Estimated by a model fitted to DFT

Formula  Method  Remark  Work of separation [J/m²]
TbMg(110) [Pm-3m] on CuInO₂(01-12) [R-3m]  surrogate r²SCAN+rVV10  this method failed a lab check: work of separation  3.02
Na(110) on YTaO4(010) (M′-fergusonite structure)  surrogate r²SCAN+rVV10  this method failed a lab check: a work of adhesion's change between two substrates  0.66
ScAlN₂(010) [Pmc2₁] [wurtzite (10-10)] on BaTiO₃(110) [P4mm]  surrogate r²SCAN+rVV10  -  1.69
ScRh₃(100) [Pm-3m] on Ag₂O₃(010) [Fdd2]  surrogate r²SCAN+rVV10  this method failed a lab check: work of separation  8.37
MoSi₂(110) [I4/mmm] on Sc₅Si₃(0001) [P6₃/mcm]  surrogate r²SCAN+rVV10  -  2.97
SnSe₂(0001) [P-3m1] on Bi₂Te₂Se(0001) [R-3m]  surrogate r²SCAN+rVV10  -  0.23
MoSi₂(110) [I4/mmm] on TaO₂(101) [P4₂/mnm]  surrogate r²SCAN+rVV10  -  2.16
LaCd(111) [Pm-3m] on SrIn₂O₄(100) [Pnma]  surrogate r²SCAN+rVV10  this method failed a lab check: work of separation  3.14
GeTe(11-20) [R3m] on Sr₂NBr(0001) [R-3m]  surrogate r²SCAN+rVV10  -  0.19
NdGa₂(0001) [P6/mmm] on CuAl₂(110) [I4/mcm]  surrogate r²SCAN+rVV10  -  2.56
YH₂(110) [Fm-3m] on SrF₂(110) [Fm-3m]  surrogate r²SCAN+rVV10  this method failed a lab check: work of separation  0.85
Pnma NiGe(101) on Pnma Ni3B(001)  surrogate r²SCAN+rVV10  -  3.71
SrH₂(001) [Pnma] on BaTiO₃(100) [P4mm]  surrogate r²SCAN+rVV10  -  1.49
RuO₂(100) [P4₂/mnm] on LaMg₂(110) [Fd-3m]  surrogate r²SCAN+rVV10  -  4.91
ZrMo₂(111) [Fd-3m] on AuSn₄(010) [Ccce]  surrogate r²SCAN+rVV10  -  3.51
P4/mmm FePt(001) on I4/m Ga2Te5(100)  surrogate r²SCAN+rVV10  this method failed a lab check: work of separation  2.08
Pnma Sr2Si(001) on Cmcm Ta3N5(001)  surrogate r²SCAN+rVV10  -  1.93
Fd-3m ZrW2(110) on Cmcm La3TaO7(001)  surrogate r²SCAN+rVV10  this method failed a lab check: work of separation  2.3
Ta₂B(001) [I4/mcm] on Nb₃Ge(100) [Pm-3n]  surrogate r²SCAN+rVV10  -  4.56
TaO₂(100) [P4₂/mnm] on V₃B₂(100) [P4/mbm]  surrogate r²SCAN+rVV10  -  2.46
P6/mmm ScB2(11-20) on I4/mmm Pt2Si(112)  surrogate r²SCAN+rVV10  -  3.83
HoN(100) [Fm-3m] on CdS(11-20) [P6₃mc]  surrogate r²SCAN+rVV10  -  0.78
Cu₂SnTe₃(101) [Imm2] on CaUO₄(01-12) [R-3m]  surrogate r²SCAN+rVV10  this method failed a lab check: work of separation  0.73
HfGe₂(010) [Cmcm] on Ho(0001) [P6₃/mmc]  surrogate r²SCAN+rVV10  -  3.21